Values estimated by a neural network for materials that may not exist

Formula	Symmetry	Method	Energy of formation [eV per atom]
BaSr2(PO4)2	R-3m	ML-DFT-r2SCAN	-3.16